Approximate values from a learned model for known or invented materials

We ran ML-r2SCAN+rVV10 on KCd2Cu6PbCl17 [Pmc2_1] and found that its μ_0M_s is 0.035 T.
When TaZr5Mo2 [I4/mmm] is calculated with ML-r²SCAN, the μ_0M_s is 0.058 T.
When Cu6ScO8Cl [P-43m] is calculated with ML-r²SCAN, the μ_0M_s is 0.132 T.
When CoGeO4 [Cmmm] is calculated with ML-r²SCAN, the μ_0M_s is 0.162 T.
We ran ML-r²SCAN on TmFePt6 [P4/mmm] (remark: 4f moments left out) and found that its μ_0M_s is 0.438 T.
We ran ML-r²SCAN on LaOsAsF [P4/nmm] and found that its μ_0M_s is 0.029 T.
When Sm2Cr8TeN4O4 [P4/mmm] is calculated with ML-r²SCAN (remark: 4f moments left out), the μ_0M_s is 0.004 T.
When Sn4U3O10 [C2] is calculated with ML-r2SCAN+U, the μ_0M_s is 0.152 T.
When Rb2Fe2Ge7 [P1] is calculated with ML-r2SCAN+U+rVV10, the μ_0M_s is 0.000 T.
When K2V3Ir2Au3F20 [P4/mmm] is calculated with ML-r2SCAN+U, the μ_0M_s is 0.035 T.
When LaCa2MnGaP4 [Cm] is calculated with ML-r2SCAN+rVV10, the μ_0M_s is 0.000 T.
We ran ML-PBEsol on Zr3Co2Au2Sn3 [F-43m] and found that its μ_0M_s is 0.015 T.